Machine-learning estimates, not calculations

When SnO2(100) on RbCl(100) is calculated with ML-r2SCAN+rVV10, the ideal work of separation is 0.4 J/m^2.
We ran ML-r2SCAN+rVV10 on ZrTe3(001) on Rh2P(100) and found that its ideal work of separation is 2.3 J/m^2.
We ran ML-r2SCAN+rVV10 on R-3m Bi(01-12) on I41/amd LuVO4(110) (remark: this method failed a lab check: work of separation) and found that its ideal work of separation is 0.3 J/m^2.
We ran ML-r2SCAN+rVV10 on NiSi(111) on FePd(001) and found that its ideal work of separation is 4.2 J/m^2.